- Ga<sub>6</sub>Rh<sub>7</sub>Ca<sub>4</sub> (Im-3m): ML-r²SCAN shear modulus 52 GPa
- Y<sub>2</sub>Sr<sub>3</sub>O<sub>6</sub> (I4/mmm), substitutional vanadium on the Y site: ML-r2SCAN with HSE06 band edges (remark: further charges may be stable) transition level above valence band (0/-1) 3.67 eV
- CuS(0001)/CrSb(0001) interface, coincidence cell 3: ML-r2SCAN+rVV10 (remark: this method failed a lab check) work of separation 2.48 J/m²
- film of ZrB<sub>12</sub> on 6H-SiC(0001): ML-r2SCAN with HSE06 band edges (remark: this method failed a lab check) electron barrier 0.61 eV
- Dy6CdPdSe11 (P63/mmc), (10-12) surface: ML-r²SCAN surface energy 0.60 J/m²
- film of VPt<sub>3</sub> on InGaP<sub>2</sub>(110): ML-r2SCAN with HSE06 band edges (remark: this method failed a lab check) electron barrier 0.84 eV
- LuMg<sub>2</sub>SbO<sub>6</sub> (P2<sub>1</sub>/c): ML-r²SCAN shear modulus 87 GPa
- AlB12I12 (P-1): ML-r2SCAN+rVV10 hole mass 3.3 m_e
- AuAgSe (C2/m): ML-r²SCAN bulk modulus 31.8 GPa
- CdCu<sub>2</sub>SiS<sub>4</sub> (Pnma): ML-r2SCAN+rVV10 and PBEsol+U electronic permittivity 7.35
- In<sub>2</sub>Sc<sub>6</sub>CN (Fm-3m), (210) slab: ML-r²SCAN work function 3.27 eV
- tricesium hexafluoroscandate (P2<sub>1</sub>/c), (001) slab, from the bulk band edges: ML-r²SCAN ionization potential 6.78 eV